* VP(10-10) on top of CuAu(101): ML-r2SCAN+rVV10 (remark: this method failed a lab check) work of separation per unit area 2.22 J/m2
* Ag3Sn(100) on top of MgSiAs2(001), fit 2: ML-r2SCAN+rVV10 (remark: this method failed a lab check) work of separation per unit area 1.21 J/m2
* CuAlSe2(110) on top of MoGe2(001): ML-r2SCAN+rVV10 (remark: this method failed a lab check) work of separation per unit area 1.53 J/m2
* Fm-3m Ag(111) on P-3m1 Li2CeP2(0001): ML-r2SCAN+rVV10 (remark: this method failed a lab check) work of separation per unit area 0.97 J/m2
* TlAsS2(001) on top of hexagonal C(0001): ML-r2SCAN+rVV10 (remark: this method failed a lab check) work of separation per unit area 0.27 J/m2
* HfO2(001) [Pbca] on top of ZrS2(0001): ML-r2SCAN+rVV10 (remark: this method failed a lab check) work of separation per unit area 0.36 J/m2
* Cs2PtC2(11-20) on top of InGaN2(010) [wurtzite (10-10)]: ML-r2SCAN+rVV10 (remark: this method failed a lab check) work of separation per unit area 0.94 J/m2
* Ca4As2O(001) on top of cubic GeTe(111): ML-r2SCAN+rVV10 (remark: this method failed a lab check) work of separation per unit area 0.83 J/m2
* AlN(0001)A on top of Na2O(111): ML-r2SCAN+rVV10 (remark: this method failed a lab check) work of separation per unit area 2.00 J/m2
* Fm-3m Mg2Si(111) on Fd-3m MgCu2(111), fit 3: ML-r2SCAN+rVV10 (remark: this method failed a lab check) work of separation per unit area 1.82 J/m2
* Zn(0001) on top of TaIr3(111): ML-r2SCAN+rVV10 (remark: this method failed a lab check) work of separation per unit area 3.41 J/m2
* SiC(110) [F-43m] on top of Rh(111): ML-r2SCAN+rVV10 (remark: this method failed a lab check) work of separation per unit area 4.18 J/m2
* TaSe3(001) on top of tetragonal BaTiO3(110): ML-r2SCAN+rVV10 (remark: this method failed a lab check) work of separation per unit area 0.46 J/m2
* AlGaAs2(100) [zincblende (110)] on top of SrHCl(001): ML-r2SCAN+rVV10 (remark: this method failed a lab check) work of separation per unit area 0.24 J/m2
* TiRu(110) on top of CdCN2(11-20), fit 3: ML-r2SCAN+rVV10 (remark: this method failed a lab check) work of separation per unit area 2.26 J/m2
* Ta2C(01-11) on top of CdGeAs2(101): ML-r2SCAN+rVV10 (remark: this method failed a lab check) work of separation per unit area 2.05 J/m2
* Cu2ZnSiTe4(001) on top of tetragonal ZrO2(101): ML-r2SCAN+rVV10 (remark: this method failed a lab check) work of separation per unit area 0.53 J/m2
* BaAl2O4(0001) on top of NaMgAs(001): ML-r2SCAN+rVV10 (remark: this method failed a lab check) work of separation per unit area 1.15 J/m2
* RuAl(110) on top of Ba3As14(001): ML-r2SCAN+rVV10 (remark: this method failed a lab check) work of separation per unit area 2.23 J/m2
* AuSn(0001) on top of LiTaO3(11-20): ML-r2SCAN+rVV10 (remark: this method failed a lab check) work of separation per unit area 0.64 J/m2
* Ta2C(0001) on top of Hf2Si(001): ML-r2SCAN+rVV10 (remark: this method failed a lab check) work of separation per unit area 5.22 J/m2
* Y3Ge4(001) on top of GaSe(0001) [P6_3/mmc]: ML-r2SCAN+rVV10 (remark: this method failed a lab check) work of separation per unit area 0.57 J/m2
* Nb(110) on top of Al4C3(0001): ML-r2SCAN+rVV10 (remark: this method failed a lab check) work of separation per unit area 2.03 J/m2
* WSe2(0001) on top of CaZn2P2(0001): ML-r2SCAN+rVV10 (remark: this method failed a lab check) work of separation per unit area 0.43 J/m2